Estimates only: a machine-learned model predicted what each named method would give, and no value below is a calculation or measurement. Some random noise has been added.

For a single F atom replacing Si and a single Nb interstitial in adjacent positions in the SiGe (F-43m) lattice (remark: all defects neutral), the pairwise binding energy expected from surrogate HSE06 is 2.5 eV.
The surrogate HSE06 pair stabilization energy (energy saved by combining two neutral defects into a neutral complex) for SiGe, ordered as zinc blende (the real alloy is random) with Sc on the Si sublattice sitting right next to C on the Si sublattice is 0.41 eV.
With surrogate HSE06, the trapping energy (energy released when the neutral cluster binds one more neutral interstitial) for Ge containing an interstitial Cu atom attached to the vacancy-centred In2V cluster is 2.19 eV.
We consider the nearest-neighbour pair of a single In atom replacing Ge and Mg on a host lattice site in Ge (Fd-3m), for which the surrogate HSE06 binding energy (cost of moving the two defects far apart, all species neutral) is 0.25 eV.
At the surrogate HSE06 level, the neutral complex binding energy for SiGe, ordered as zinc blende (the real alloy is random) with one W atom in an interstitial position sitting right next to the Au_i defect is about 0.6 eV.
The pairwise binding energy that surrogate HSE06 assigns to a pair of adjacent defects in SiGe (F-43m) comprising a single Sc interstitial and H on the Ge sublattice (remark: all defects neutral) is 3.2 eV.
Within the surrogate HSE06 approximation, the pairwise binding energy for the 1NN complex of an extra Ag atom between lattice sites with an extra O atom between lattice sites in Si (Fd-3m) (remark: all defects neutral) takes the value 0.4 eV.
Modelling Ru at a site normally held by Ge and Re at a site normally held by Ge side by side in SiGe (F-43m) with surrogate HSE06, one finds that the defect-pair binding energy (all species neutral, positive for attraction) is 0.38 eV.
Question: For In at a site normally held by Ge and substitutional Fe on the Si site on neighbouring sites in SiGe, what is the binding energy (energy released when two neutral defects form a neutral pair) in surrogate HSE06? Answer: 0.3 eV.
Checked the surrogate HSE06 binding energy (energy released when two neutral defects form a neutral pair) for a complex of the As_Si substitutional defect and Ni at a site normally held by Si at nearest-neighbour separation in SiGe, ordered as zinc blende (the real alloy is random) and got 1.7 eV.
The surrogate HSE06 value of the sequential binding energy (energy with which the preformed neutral cluster holds one further neutral interstitial) for a single Li interstitial added to the vacancy-dopant cluster P3V in Ge (Fd-3m) is 2.28 eV.
The surrogate HSE06 value of the total binding energy (energy released on assembling the neutral cluster from isolated neutral defects) for a vacancy whose nearest neighbours include one Be and two Sn in Si is 3.5 eV.
According to surrogate HSE06, the pairwise binding energy for Co at a site normally held by Ge with an extra F atom between lattice sites as its nearest neighbour in SiGe (remark: all defects neutral) equals 0.9 eV.
The table lists the surrogate HSE06 capture energy (drop in energy on adding one neutral interstitial to the neutral cluster) for interstitial Ta held at a single SbV defect in silicon as 3.0 eV.
Entry for the vacancy-centred In2Sn2V cluster in Ge (Fd-3m): surrogate HSE06 total neutral-cluster binding energy = about 2.8 eV.
